Estimates, from a fitted model

# ML-estimated Young modulus [GPa]; ML-estimated rigidity modulus [GPa]
Er2GeS5 84 33.1
Hf2Ti2C3N 469 198
Mn4O (manganese oxide) 180 70
NaIn3SbP3O15 116 45.1
SrWO3 220 87
MgSe2 (magnesium selenide) 78 31.1
YZr2C2 (yttrium zirconium carbide) 220 90
V0.17Ti0.83 intermetallic 106 40.1
LaAl0.03Ru4.97 intermetallic 177 65
Sc5Al6In9C15 (scandium aluminum indium carbide) 216 90
Ho2Te3 (holmium telluride) 61 24.7
Hf0.66Nb0.34B2 557 246
Cs3TaO7 (cesium tantalum oxide) 28.9 11.2
cubic Ni0.8Au0.2 intermetallic (No. 225) 182 67
Hf12Zr2Sn3C11 302 126
olivine LiMgAsO4 134 55